Estimated by a model fitted to DFT

We ran ML-predicted r²SCAN+rVV10 on Pnma TiSi(001) on Fm-3m NaI(110) (remark: this method failed a lab check: work of separation) and found that its work of separation W_sep is 0.77 J/m².
When Im-3m Ir3Ge7(110) on Pn-3m Cu2O(110) is calculated with ML-predicted r²SCAN+rVV10 (remark: this method failed a lab check: work of separation), the work of separation W_sep is 2.22 J/m².
When a NaCl(100)/Sr2TiO4(001) stack is calculated with ML-predicted r²SCAN+rVV10, the work of separation W_sep is 0.9 J/m².
We ran ML-predicted r²SCAN+rVV10 on a Zr3O(11-23)/Mo3B2(100) stack and found that its work of separation W_sep is 4.6 J/m².
We ran ML-predicted r²SCAN+rVV10 on a Mo(100)/LiC(011) stack (remark: this method failed a lab check: work of separation) and found that its work of separation W_sep is 2.36 J/m².
We ran ML-predicted r²SCAN+rVV10 on an In(110)/AlInAs2(112) [zincblende (110)] stack (remark: this method failed a lab check: work of separation) and found that its work of separation W_sep is 0.82 J/m².
We ran ML-predicted r²SCAN+rVV10 on a HfC(100)/MoSi2(101) stack and found that its work of separation W_sep is 2.53 J/m².
We ran ML-predicted r²SCAN+rVV10 on Ni(111) on SnO2-ended BaSnO3(001) (cubic perovskite structure) (remark: this method failed a lab check: a work of adhesion's change between two substrates) and found that its work of separation W_sep is 2.02 J/m².
We ran ML-predicted r²SCAN+rVV10 on a Pd2B(101)/Ni3C(11-23) stack and found that its work of separation W_sep is 3.68 J/m².
We ran ML-predicted r²SCAN+rVV10 on a HoTl(110)/cubic GaN(110) stack (remark: this method failed a lab check: work of separation) and found that its work of separation W_sep is 2.16 J/m².
We ran ML-predicted r²SCAN+rVV10 on a V(110)/SrIn2P2(10-10) stack (remark: this method failed a lab check: work of separation) and found that its work of separation W_sep is 2.03 J/m².
When a Be(10-11)/SrAgP(10-10) stack is calculated with ML-predicted r²SCAN+rVV10 (remark: this method failed a lab check: work of separation), the work of separation W_sep is 1.07 J/m².